# Machine-learning estimates for materials that may not exist

## melt-quenched amorphous Ge62As22Ga16
an ML model of a learned potential results
density: 4.89 g/cm³

## SiAlTaON glass (31 at.% Si, 1.7 at.% Al, 1.4 at.% Ta, 62 at.% O and 4 at.% N)
an ML model of a learned potential results
density: 2.48 g/cm³

## melt-quenched amorphous S49Ge27As17Te7
an ML model of a learned potential results
density: 3.34 g/cm³

## amorphous As oxynitride with 28% N
an ML model of a learned potential results
density: 3.96 g/cm³

## melt-quenched amorphous Si0.93Sr0.07O1.24N0.46
an ML model of a learned potential results
density: 2.66 g/cm³

## melt-quenched amorphous Se86Mg14
an ML model of a learned potential results
density: 3.96 g/cm³

## melt-quenched amorphous Se69As29Sb2
an ML model of a learned potential results
density: 4.28 g/cm³

## melt-quenched amorphous As37Te33Se30
an ML model of a learned potential results
density: 4.86 g/cm³